- V2AmO4 (space group R3m): ML-r²SCAN predicted bandgap energy 0.00 eV
- ZnNi15Cr4 (space group R-3m), (10-14) face: ML-r²SCAN E_vac − EF 4.47 eV
- Rb2SeS3 (space group C2/c): ML-r2SCAN+rVV10 rigidity modulus 8.3 GPa
- MgBaO2 (space group P4/mmm): ML-r2SCAN, quasi-harmonic to first order mean linear thermal expansion coefficient at 300 K from r2SCAN 15.0 ppm/°C
- Al3CrV4 (space group Pmmm): ML-r²SCAN Drude plasma frequency 2.41 eV
- film of vanadium aluminum carbide on germanium (001): ML-r2SCAN with HSE06 band edges (remark: this method failed a lab check) n-type Schottky barrier 0.52 eV
- ZnMgTe2 (space group Cm): ML-r2SCAN+rVV10 (remark: without LO-TO splitting) maximum zone-center phonon frequency (no LO-TO splitting) 270 cm-1
- Cr2S5Cu (space group I4/mmm): ML-r²SCAN E_form -0.52 eV atom⁻¹
- ZnNiDySr (space group R3m): ML-r2SCAN+rVV10 incompressibility 36.8 GPa
- yttrium oxyorthogermanate (Y2GeO5) (space group P-1): ML-r²SCAN incompressibility 121 GPa
- nickel dioxide (NiO2) (space group P-3m1), thulium substitutional on nickel: ML-r2SCAN+rVV10 with HSE06 band edges (remark: further charges may be stable; 4f levels left out) ε(+1/0) − Ev 1.25 eV
- CoPdSrF6 (space group P-31c): ML-r2SCAN+U (remark: without LO-TO splitting) maximum zone-center phonon frequency (no LO-TO splitting) 481 cm-1
- amorphous Te-Se-Si-Ge (39 at.% Se, 12 at.% Si and 4 at.% Ge, balance Te): ML-r2SCAN with HSE06's shift (remark: a learned potential made the glass; this method failed a lab check) predicted Tauc gap 0.90 eV
- VFeSbO6 (space group P1), (110) face, from the bulk band edges: ML-r2SCAN+U ionisation energy 6.84 eV
- amorphous Si71Y19Sc10 oxynitride with 23% N: ML-r²SCAN (remark: a learned potential made the glass) predicted electronic band gap taking tail states into account 3.60 eV
- Fe2Sb3Te (space group Pm): ML-r2SCAN, quasi-harmonic to first order mean linear thermal expansion coefficient at 300 K from r2SCAN 11.9 ppm/°C
- Ca8Pt2In (space group P-62m), (10-10) surface: ML-r²SCAN E_vac − EF 2.79 eV
- TaPt6In5 (space group P2/m): ML-r²SCAN rigidity modulus 53 GPa
- amorphous tantalum lutetium silicon oxide (Lu/(Ta+Lu+Si) = 0.27, Si/(Ta+Lu+Si) = 0.08): ML-r2SCAN with HSE06's shift (remark: a learned potential made the glass; this method failed a lab check) predicted Tauc gap 4.84 eV
- AuAg3Hf4 (space group P4mm): ML-r²SCAN Drude plasma frequency 3.73 eV
- orthorhombic titanium digermanide (010)/cubic silver (111) interface: ML-r2SCAN+rVV10 (remark: this method failed a lab check) work of separation 1.89 J/m^2
- Cd2Mg2Te3Se (space group C2), lithium substitutional on magnesium: ML-r2SCAN+rVV10 with HSE06 band edges (remark: further charges may be stable) ε(0/−1) − Ev 0.36 eV
- Be4Te3Se (space group P-43m), V_Be migration, ion charge: 2, path: the easiest: ML-r2SCAN+rVV10 on a learned potential's paths migration energy barrier 1.47 eV
- amorphous Si-H-N-Ni (27 at.% H, 27 at.% N and 7 at.% Ni, balance Si, mass density 1.886 g cm⁻³): ML-r²SCAN (remark: a learned potential made the glass) static relative permittivity 7.00
- film of ScAg on aluminum arsenide (001): ML-r²SCAN specific interface energy γi -0.39 J/m^2
- V2RuAu (space group P4/nmm), (001) surface: ML-r²SCAN E_vac − EF 4.55 eV
- GaCd2AgS4 (space group I-42m), (101) face, from the bulk band edges: ML-r2SCAN+rVV10 ionisation energy 6.05 eV
- monolayer PtTe2 on NiSi2(110): ML-r2SCAN+rVV10 with HSE06 band edges (remark: this method failed a lab check) n-type Schottky barrier 0.80 eV
- orthorhombic hafnium digermanide (021) on top of monoclinic magnesium metagermanate (11-1): ML-r2SCAN+rVV10 with HSE06 band edges (remark: this method failed a lab check) n-type Schottky barrier 0.73 eV
- amorphous N87Hf13 oxide: ML-r2SCAN+rVV10 (remark: a learned potential made the glass) Young's modulus (Y) 42.7 GPa
- junction between gallium nitride and Ga0.9375In0.0625N, coherently strained to (0001)-oriented Al0.625Ga0.375N: ML-HSE06 + SOC (remark: this method failed a lab check) conduction band discontinuity ΔEc (positive if higher in In0.0625Ga0.9375N) -0.20 eV
- amorphous Ta17S83: ML-r2SCAN with HSE06's shift (remark: a learned potential made the glass; this method failed a lab check) predicted Tauc gap 1.89 eV